Source of all values: a machine-learned model estimating the named method's output, not calculations or measurements. Some random noise has been added.

Using estimated HSE06, we find that the pair binding strength (energy by which the neutral pair lies below its separate neutral constituents) for a pair of adjacent defects in silicon comprising a single Zr atom replacing Si and substitutional Br on the Si site is 2.22 eV.
The short answer is that the estimated r2SCAN+rVV10 relaxed work of adhesion for HfO2(111) (baddeleyite structure) covered first with 12.3 atoms/nm² of H and then with Cr(110) (remark: this method failed a lab check: a work of adhesion's change between two substrates) is 1.0 J/m2.
For the Pd(001)/Sr-ended SrSnO3(010) (orthorhombic perovskite structure) interface after the addition of 12.3 atoms/nm² of F (remark: this method failed a lab check: a work of adhesion's change between two substrates), we find the estimated r2SCAN+rVV10 relaxed work of adhesion to be 1.71 J/m2.
[estimated r2SCAN+rVV10] The work of separation (relaxed, with the impurity staying on whichever surface gives the lower energy) for rock salt-type BaO(001) covered first with 0.40 ML of F and then with Na(110) (remark: this method failed a lab check: a work of adhesion's change between two substrates) is 0.6 J/m².
The estimated r2SCAN relaxed separation work (lower of the values for leaving the impurity on the film or on the substrate) for Ag(001) on Ta-ended TaN(0001) (ε-TaN structure) with F at a coverage of 0.60 ML where the two meet (remark: not checked against measurements) is about 0.57 J/m².
For TiAl(101) deposited over C at an areal density of 11.7 nm^-2 on CrB-type TaB(111) (remark: not checked against measurements), the interfacial work of separation (both surfaces relaxed, impurity retained by the one that binds it more strongly) at the estimated r2SCAN level of theory is 3.78 J/m2.
The estimated r2SCAN value of the segregation energy (best interface site versus semiconductor bulk, negative values favour pile-up) for substitutional N on the Si site at the junction of IrSn2 and SiGe(001) (remark: an idealized interface) is -2.04 eV.
Q: What is the estimated HSE06 binding energy (energy released when two neutral defects form a neutral pair) for SiGe with one Ta atom in place of a host Ge atom sitting right next to one Fe atom in an interstitial position? A: 1.3 eV.
In the estimated r2SCAN+rVV10 description of Cr(110) bonded to SiO2(101) (α-cristobalite structure) with 5.7e14 atoms/cm² of Cl in between (remark: this method failed a lab check: a work of adhesion's change between two substrates), the relaxed interfacial work of separation is about 0.5 J/m².
Modelling Pt(001) deposited over 4.0 Si atoms per square nanometre on Li-ended γ-LiAlO2-type LiAlO2(101) (remark: not checked against measurements) with estimated r2SCAN, one finds that the relaxed separation work is 1.38 J/m2.
In this work, the neutral-pair binding energy (positive when the pair is more stable than its separate neutral parts) for an empty B lattice site next to the Nb_B substitutional defect in BN (P63/mmc) at the estimated HSE06 level is 7.0 eV.
The estimated r2SCAN prediction for the interfacial segregation energy of one Sb atom in place of a host Si atom at the interface of V on SiGe(001) (remark: an idealized interface) is -1.15 eV.
Modelling interstitial Cu at the buried interface of VPd3-covered SiGe(001) (remark: an idealized interface) with estimated r2SCAN, one finds that the segregation energy (best interface site versus semiconductor bulk, negative values favour pile-up) is about -1.9 eV.
For the Cd_Ge substitutional defect and an extra N atom between lattice sites in adjacent positions in the germanium lattice, the neutral binding energy (referenced to the two isolated neutral defects, positive if pairing is favoured) at the estimated HSE06 level of theory is 1.5 eV.
With the estimated HSE06 functional, the pair binding energy for BAs (F-43m) containing S at a site normally held by As and a single Mn interstitial as nearest neighbours (remark: all defects neutral) works out to 0.7 eV.
